Surrogate-model predictions

ML-estimated r2SCAN+rVV10 run on Li2PdO2 (001) with a MgSiN2 (010) overlayer finished: work of separation = 1.03 J/m²
ML-estimated r2SCAN+rVV10 run on Nb2Se3 (10-1) with a NiB (010) overlayer finished: work of separation = 0.96 J/m²